Estimates for ideal, clean interfaces

Pnma BaCO3(001) on P-3m1 CaO2H2(0001) by ML-estimated r2SCAN+rVV10 => interfacial work of separation 0.6 J/m^2
cubic CuAu$_{3}$(110)/cubic TmIn$_{3}$(110) by ML-estimated r2SCAN+rVV10 => interfacial work of separation 2.8 J/m^2
Cu$_{3}$Au(111)/HfC(001) interface by ML-estimated r2SCAN+rVV10 (remark: this method has passed no lab check, and failed one on pairs that react) => interfacial work of separation 2.3 J/m^2
P63/mmc Nb4AlC3(0001) on Fm-3m LaMg3(100) by ML-estimated r2SCAN+rVV10 => interfacial work of separation 2.4 J/m^2
hexagonal MoP(10-11)/orthorhombic Nb$_{3}$B$_{4}$(001) by ML-estimated r2SCAN+rVV10 => interfacial work of separation 4.6 J/m^2
cubic Pt(111)/tetragonal YSi$_{2}$(001) by ML-estimated r2SCAN+rVV10 => interfacial work of separation 4 J/m^2
cubic TaN(100)/cubic PtIn$_{2}$(110) by ML-estimated r2SCAN+rVV10 => interfacial work of separation 1.7 J/m^2
trigonal Sb$_{2}$Te(0001)/tetragonal RuO$_{2}$(110) by ML-estimated r2SCAN+rVV10 => interfacial work of separation 0.9 J/m^2
cubic Pd(100)/monoclinic TaON(100) by ML-estimated r2SCAN+rVV10 (remark: this method failed a lab check: work of separation) => interfacial work of separation 1.3 J/m^2
cubic KZnF$_{3}$(100)/rhombohedral Ba$_{3}$P$_{2}$O$_{8}$(0001) by ML-estimated r2SCAN+rVV10 => interfacial work of separation 0.5 J/m^2
cubic ThSe(100)/hexagonal Tc(0001) by ML-estimated r2SCAN+rVV10 => interfacial work of separation 2.7 J/m^2
P63/mmc Ru(0001) on R-3m TlSbTe2(01-12) by ML-estimated r2SCAN+rVV10 (remark: this method failed a lab check: work of separation) => interfacial work of separation 2.1 J/m^2
cubic V$_{3}$Sn(100)/hexagonal BaAgSb(10-10) by ML-estimated r2SCAN+rVV10 (remark: this method failed a lab check: work of separation) => interfacial work of separation 1.4 J/m^2
cubic ZrCoBi(110)/orthorhombic GeSe(100) by ML-estimated r2SCAN+rVV10 => interfacial work of separation 1.2 J/m^2
cubic MgO(100)/tetragonal InGaSb$_{2}$(001) [zincblende (100)] by ML-estimated r2SCAN+rVV10 => interfacial work of separation 0.4 J/m^2
Ta(110)/ThO$_{2}$(111) interface by ML-estimated r2SCAN+rVV10 (remark: this method failed a lab check: a work of adhesion's change between two substrates) => interfacial work of separation 1.5 J/m^2